Estimates from a network trained on simulations for known or invented materials.

We ran an ML model of a learned potential on amorphous gallium-arsenic-tellurium-selenium (6 at.% Ga, 25 at.% As, 54 at.% Te and 15 at.% Se) and found that its density is 5.25 g/cm³.

We ran an ML model of a learned potential on a-Hf17.4Si11.6Al5.1O65.8 and found that its density is 4.40 g/cm³.